Estimates from a network trained on simulations for known or invented materials (not calculations).

At the ML-r2SCAN with HSE06's shift level, hafnium aluminum tantalum oxide glass (Al/(Hf+Al+Ta) = 0.34, Ta/(Hf+Al+Ta) = 0.11) (remark: a learned potential made the glass; this method failed a lab check) shows a predicted band gap energy by the Tauc method of 5.2 eV.
According to ML-r2SCAN with HSE06's shift, ZnLaON glass (45.6 at.% Zn, 8.7 at.% La, 19.6 at.% O and 26 at.% N) (remark: a learned potential made the glass; this method failed a lab check) has a predicted band gap energy by the Tauc method of 2.1 eV.
At the ML-r2SCAN with HSE06's shift level, ZrSiON glass (29.2 at.% Zr, 9.2 at.% Si, 30.8 at.% O and 30.8 at.% N) (remark: a learned potential made the glass; this method failed a lab check) shows a predicted band gap energy by the Tauc method of 3.3 eV.
At the ML-r2SCAN with HSE06's shift level, Te-Sb-Ba glass (26 at.% Sb and 5 at.% Ba, balance Te) (remark: a learned potential made the glass; this method failed a lab check) shows a predicted band gap energy by the Tauc method of 0.6 eV.
At the ML-r2SCAN with HSE06's shift level, AlHfSiON glass (17.7 at.% Al, 11.4 at.% Hf, 7.7 at.% Si, 60 at.% O and 3.2 at.% N) (remark: a learned potential made the glass; this method failed a lab check) shows a predicted band gap energy by the Tauc method of 5.4 eV.
According to ML-r2SCAN with HSE06's shift, Te-Si-Ge glass (19 at.% Si and 6 at.% Ge, balance Te) (remark: a learned potential made the glass; this method failed a lab check) has a predicted band gap energy by the Tauc method of 0.8 eV.
At the ML-r2SCAN with HSE06's shift level, zirconium aluminum hafnium oxide glass (Al/(Zr+Al+Hf) = 0.35, Hf/(Zr+Al+Hf) = 0.13) (remark: a learned potential made the glass; this method failed a lab check) shows a predicted band gap energy by the Tauc method of 5.3 eV.
According to ML-r2SCAN with HSE06's shift, SiZrPBON glass (33.5 at.% Si, 2.9 at.% Zr, 2.5 at.% P, 2 at.% B, 13.6 at.% O and 45.5 at.% N) (remark: a learned potential made the glass; this method failed a lab check) has a predicted band gap energy by the Tauc method of 3.7 eV.
According to ML-r2SCAN with HSE06's shift, amorphous Ge52As3Se26In19 (remark: a learned potential made the glass; this method failed a lab check) has a predicted band gap energy by the Tauc method of 0.4 eV.
According to ML-r2SCAN with HSE06's shift, amorphous Hf91Cr9 oxide (remark: a learned potential made the glass; this method failed a lab check) has a predicted band gap energy by the Tauc method of 4.3 eV.
At the ML-r2SCAN with HSE06's shift level, aluminum lanthanum titanium oxide glass (La/(Al+La+Ti) = 0.25, Ti/(Al+La+Ti) = 0.16) (remark: a learned potential made the glass; this method failed a lab check) shows a predicted band gap energy by the Tauc method of 4.6 eV.
At the ML-r2SCAN with HSE06's shift level, ZrMgHfON glass (25 at.% Zr, 6.2 at.% Mg, 5.1 at.% Hf, 58.7 at.% O and 5.1 at.% N) (remark: a learned potential made the glass; this method failed a lab check) shows a predicted band gap energy by the Tauc method of 4.2 eV.
According to ML-r2SCAN with HSE06's shift, amorphous Al61Se20Sc19 oxynitride with 50% N (remark: a learned potential made the glass; this method failed a lab check) has a predicted band gap energy by the Tauc method of 3.9 eV.
According to ML-r2SCAN with HSE06's shift, zirconium titanium niobium oxide glass (Ti/(Zr+Ti+Nb) = 0.36, Nb/(Zr+Ti+Nb) = 0.27) (remark: a learned potential made the glass; this method failed a lab check) has a predicted band gap energy by the Tauc method of 4.2 eV.
According to ML-r2SCAN with HSE06's shift, amorphous Fe61Mg39 oxide (remark: a learned potential made the glass; this method failed a lab check) has a predicted band gap energy by the Tauc method of 3.9 eV.
According to ML-r2SCAN with HSE06's shift, Sb-Se-S glass (37 at.% Se and 26 at.% S, balance Sb) (remark: a learned potential made the glass; this method failed a lab check) has a predicted band gap energy by the Tauc method of 1.5 eV.
According to ML-r2SCAN with HSE06's shift, yttrium zinc oxide glass (Y0.85Zn0.15O1.425) (remark: a learned potential made the glass; this method failed a lab check) has a predicted band gap energy by the Tauc method of 4.7 eV.
At the ML-r2SCAN with HSE06's shift level, Se-Ti glass (12 at.% Ti, balance Se) (remark: a learned potential made the glass; this method failed a lab check) shows a predicted band gap energy by the Tauc method of 1.4 eV.
According to ML-r2SCAN with HSE06's shift, tantalum zirconium hafnium oxide glass (Zr/(Ta+Zr+Hf) = 0.31, Hf/(Ta+Zr+Hf) = 0.27) (remark: a learned potential made the glass; this method failed a lab check) has a predicted band gap energy by the Tauc method of 4.8 eV.
At the ML-r2SCAN with HSE06's shift level, amorphous Y43Zr41Hf16 oxide (remark: a learned potential made the glass; this method failed a lab check) shows a predicted band gap energy by the Tauc method of 5.3 eV.
At the ML-r2SCAN with HSE06's shift level, tantalum titanium hafnium oxide glass (Ti/(Ta+Ti+Hf) = 0.17, Hf/(Ta+Ti+Hf) = 0.12) (remark: a learned potential made the glass; this method failed a lab check) shows a predicted band gap energy by the Tauc method of 4.5 eV.
At the ML-r2SCAN with HSE06's shift level, amorphous Si76Al24 oxynitride with 50% N (remark: a learned potential made the glass; this method failed a lab check) shows a predicted band gap energy by the Tauc method of 5.2 eV.
At the ML-r2SCAN with HSE06's shift level, TiZrON glass (22.9 at.% Ti, 12.3 at.% Zr, 53.1 at.% O and 11.7 at.% N) (remark: a learned potential made the glass; this method failed a lab check) shows a predicted band gap energy by the Tauc method of 3.4 eV.
According to ML-r2SCAN with HSE06's shift, As-Si-S-Te glass (21 at.% Si, 17 at.% S and 16 at.% Te, balance As) (remark: a learned potential made the glass; this method failed a lab check) has a predicted band gap energy by the Tauc method of 1.1 eV.
According to ML-r2SCAN with HSE06's shift, As3Te7 glass (remark: a learned potential made the glass; this method failed a lab check) has a predicted band gap energy by the Tauc method of 0.6 eV.
According to ML-r2SCAN with HSE06's shift, tellurium titanium boron oxide glass (Ti/(Te+Ti+B) = 0.43, B/(Te+Ti+B) = 0.14) (remark: a learned potential made the glass; this method failed a lab check) has a predicted band gap energy by the Tauc method of 3.7 eV.
At the ML-r2SCAN with HSE06's shift level, silicon boron aluminum oxide glass (B/(Si+B+Al) = 0.35, Al/(Si+B+Al) = 0.24) (remark: a learned potential made the glass; this method failed a lab check) shows a predicted band gap energy by the Tauc method of 7.2 eV.
According to ML-r2SCAN with HSE06's shift, Te-S-Sr glass (30 at.% S and 5 at.% Sr, balance Te) (remark: a learned potential made the glass; this method failed a lab check) has a predicted band gap energy by the Tauc method of 0.6 eV.
At the ML-r2SCAN with HSE06's shift level, Ge-Sb-Ag-Te glass (21 at.% Sb, 21 at.% Ag and 13 at.% Te, balance Ge) (remark: a learned potential made the glass; this method failed a lab check) shows a predicted band gap energy by the Tauc method of 0.3 eV.
According to ML-r2SCAN with HSE06's shift, aluminum silicon hafnium oxide glass (Al0.79Si0.13Hf0.08O1.605) (remark: a learned potential made the glass; this method failed a lab check) has a predicted band gap energy by the Tauc method of 6.0 eV.
According to ML-r2SCAN with HSE06's shift, lanthanum silicon hafnium oxide glass (Si/(La+Si+Hf) = 0.25, Hf/(La+Si+Hf) = 0.15) (remark: a learned potential made the glass; this method failed a lab check) has a predicted band gap energy by the Tauc method of 5.7 eV.
At the ML-r2SCAN with HSE06's shift level, amorphous Si69Sr28Al3 oxide (remark: a learned potential made the glass; this method failed a lab check) shows a predicted band gap energy by the Tauc method of 6.4 eV.